Bi8InNbCa3O22 [P2/c] was studied in ML-HSE06, where its estimated energy band gap equals 1.80 eV.
InYI4 [C2/m] was studied in ML-DD-r2SCANH, where its estimated energy band gap equals 2.41 eV.
Gd3Al5O12 [R-3] was studied in ML-HSE06, where its estimated energy band gap equals 6.09 eV.
Li2ZrN2 [P-3m1] was studied in ML-HSE06, where its estimated energy band gap equals 2.70 eV.
Within ML-G0W0 with spin-orbit coupling, Sb2TeSe2 [C2/m] is found to have an estimated energy band gap of 0.78 eV.
CdMgCaTe3 [Cc] was studied in ML-HSE06, where its estimated energy band gap equals 2.91 eV.
Hg2SO3Sr [Ibam] was studied in ML-HSE06, where its estimated energy band gap equals 2.26 eV.
HgZn3La4Sb3Te4As [P-1] was studied in ML-HSE06, where its estimated energy band gap equals 0.69 eV.